compound	method	remark	result
MgS0.3125Te0.6875/Hg0.5625Mg0.4375Te on In0.75Al0.25As(001)	ML-HSE06 + spin-orbit coupling	this method failed a lab check	valence band offset of MgS0.3125Te0.6875 with respect to Hg0.5625Mg0.4375Te -0.87 eV
InAs/In0.75Ga0.25As0.5P0.5 on InP(110)	ML-HSE06 + spin-orbit coupling	this method failed a lab check	valence band offset of InAs with respect to In0.75Ga0.25As0.5P0.5 0.38 eV